Estimated by a model fitted to DFT

silicon, Ag-Ag pair (Ag_Si–Ag_Si) | estimated HSE (remark: shallow levels aren't counted) | transition level ε(1+/0) measured down from the CBM: 1.06 eV
C (Fd-3m), Bi on C's site next to interstitial Ni | ML-predicted HSE (remark: shallow levels aren't counted) | transition level ε(2+/1+) measured down from the CBM: 4.63 eV
HfSiO4 (I41/amd), C on Hf's site next to Ta on Si's site | estimated HSE (remark: shallow levels aren't counted) | transition level ε(1+/1-) measured down from the CBM: 3.01 eV
4H-silicon carbide, vacancy-Sb pair (V_C–Sb_Si) | surrogate HSE (remark: shallow levels aren't counted) | transition level ε(2+/1+) measured down from the CBM: 2.23 eV
monoclinic hafnium oxide (P2_1/c), vacancy-As pair (V_O–As_Hf) | ML-estimated HSE (remark: shallow levels aren't counted) | transition level ε(0/1-) measured down from the CBM: 1.85 eV